## BaGe2O8Sc2 (space group P-3)
ML-GW (G0W0@r2SCAN) results
predicted band-gap energy: 7.15 eV

## tetragonal tribarium silicate (112) on half-Heusler LiAlGe(110)
ML-r2SCAN+rVV10 with HSE06 band edges results
hole barrier from Ba3SiO5 into LiAlGe: -2.04 eV

## melt-quenched amorphous 88.2SiO2–9.2BaO–2.6P2O5 (mol%)
ML-r2SCAN results
remark: a learned potential made the glass
ε_s: 4.93

## solid solution of tin in aluminum at a temperature of 700 K
ML-r2SCAN results
ΔG_seg (bulk → GB): -0.66 eV

## Mg2RuSn (space group Fm-3m)
ML-r2SCAN results
bulk modulus: 98 GPa

## ordered Sr0.5Ca1.5NdSbO6 (space group P-6)
ML-r2SCAN results
r2SCAN electronic dielectric constant: 3.79

## P63/mmc InSe(0001) on Fddd InOF(100)
ML-r2SCAN+rVV10 results
remark: this method failed a lab check
work of separation: 0.32 J/m²

## CaLa4N3Te2 (space group R-3m)
ML-r2SCAN+rVV10 results
shear modulus G: 42.7 GPa

## Cu(001) on Y2Si2O7(111) (thortveitite structure)
ML-r2SCAN+rVV10 results
remark: this method failed a lab check
work of separation: 0.89 J/m²

## Ga8Ge22Nb7Ti7Tm2 (space group C2)
ML-r2SCAN results
shear modulus G: 92 GPa

## amorphous Ge46P17Se37
ML-r2SCAN results
remark: a learned potential made the glass
ε_s: 20.3

## cubic silicon(111) with a hexagonal yttrium disilicide (11-20) overlayer
ML-r2SCAN+rVV10 with HSE06 band edges results
remark: this method failed a lab check
electron injection barrier: 0.55 eV